Estimates, from a fitted model

# ML-estimated modulus of compression [GPa]; ML-estimated Debye temperature θ_D [kelvin]; ML-estimated temperature of fusion [K]
Hf₅.₀₆₈O₂.₇₅₃Al₀.₁₆₁₁Ga₀.₀₁₇₉ | 190, 340, 2524
ScBS3 | 59, 380, 1342
SiWO4 | 170, 540, 1660
Eu2SrGa2O7 | 140, 420, 1891
SnZn₇CaBa₂F₂₄ | 69, 340, 1124
K₃La₃Mn₂P₈Ni₂ | 50, 280, 1393
LiSb₃F₁₀ | 25, 230, 601
iron platinum arsenide FePt₅As | 220, 240, 1427